Surrogate-model predictions

According to surrogate r²SCAN+rVV10, a film of K (110) on bismite-structured Bi2O3 (−101) (remark: this method failed a lab check: a work of adhesion's change between two substrates) has a work of separation of 0.65 J/m².
At the surrogate r²SCAN+rVV10 level, Zr5Si3 (10-10) (P6_3/mcm) on ZrRu (110) (Pm-3m) shows a work of separation of 4.35 J/m².